Predictions of a model fitted to DFT for materials that may not exist

Calculations on Cs$_{2}$U$_{3}$MoO$_{12}$ (space group R$\bar{3}$m) with ML-HSE06 yield an estimated energy band gap of 1.59 eV.
With ML-HSE06, we obtain for Na$_{2}$YbYF$_{8}$ (space group I$\bar{4}$) an estimated energy band gap of 6.47 eV.
With ML-HSE06, we obtain for Ni$_{5}$Sb (space group P$\bar{6}$2m) an estimated energy band gap of 0.00 eV.
Calculations on Ni$_{3}$Mo$_{4}$O$_{15}$ (space group Fd$\bar{3}$m) with ML-HSE06+D3 yield an estimated energy band gap of 4.27 eV.
With ML-HSE06, we obtain for Cs$_{11}$Sb$_{3}$O$_{13}$ (space group P$\bar{1}$) an estimated energy band gap of 3.55 eV.
Calculations on Ra$_{4}$SiI$_{4}$ (space group C2/m) with ML-HSE06 yield an estimated energy band gap of 0.85 eV.
With ML-HSE06, we obtain for Ba$_{6}$Pa$_{3}$Ti$_{2}$VO$_{18}$ (space group P$\bar{1}$) an estimated energy band gap of 1.19 eV.
Calculations on KCoTc$_{2}$O$_{8}$ (space group P$\bar{3}$) with ML-HSE06 yield an estimated energy band gap of 0.04 eV.
With ML-HSE06, we obtain for BaNi$_{2}$P$_{2}$ (space group I4/mmm) an estimated energy band gap of 0.00 eV.
With ML-HSE06, we obtain for Rb$_{2}$Zn$_{2}$AsP (space group Ima2) an estimated energy band gap of 1.34 eV.
With ML-HSE06 with spin-orbit coupling, we obtain for Zr$_{2}$Ga$_{3}$CuSi$_{3}$P$_{6}$ (space group Pmm2) an estimated energy band gap of 0.00 eV.
Calculations on Ti4GaCN2 (space group P63/mmc) with ML-HSE06 yield an estimated energy band gap of 0.00 eV.
Calculations on HgCuO$_{2}$ (space group C2/m) with ML-DD-RSH-CAM with spin-orbit coupling yield an estimated energy band gap of 3.19 eV.
Calculations on Na$_{3}$AsS$_{4}$ (space group I$\bar{4}$3m) with ML-HSE06 yield an estimated energy band gap of 2.69 eV.
Calculations on Bi2MnTeO8 (space group Cmmm) with ML-HSE06 yield an estimated energy band gap of 0.00 eV.
Calculations on KCo$_{3}$O$_{6}$ (space group C2/m) with ML-HSE06 yield an estimated energy band gap of 2.73 eV.
With ML-HSE06, we obtain for TiCrIrMg (space group F$\bar{4}$3m) an estimated energy band gap of 0.23 eV.
With ML-HSE06, we obtain for YGa4Ni5O13 (space group R-3m) an estimated energy band gap of 0.00 eV.
With ML-DD-RSH-CAM with spin-orbit coupling, we obtain for TlCeSe$_{2}$ (space group R$\bar{3}$m) an estimated energy band gap of 2.78 eV.
With ML-HSE06, we obtain for MgGa2HgS2Cl2 (space group Fmm2) an estimated energy band gap of 2.28 eV.
With ML-HSE06, we obtain for Mg$_{15}$CuSe$_{8}$S$_{8}$ (space group I4/mmm) an estimated energy band gap of 0.81 eV.
Calculations on Na$_{2}$Ti$_{4}$O$_{9}$ (space group C2/m) with ML-DD-RSH-CAM with spin-orbit coupling yield an estimated energy band gap of 6.27 eV.
Calculations on YLa$_{3}$(BO$_{3}$)$_{4}$ (space group P$\bar{1}$) with ML-HSE06 yield an estimated energy band gap of 6.68 eV.
With ML-HSE06, we obtain for C26H40As2 (space group P-1) an estimated energy band gap of 4.11 eV.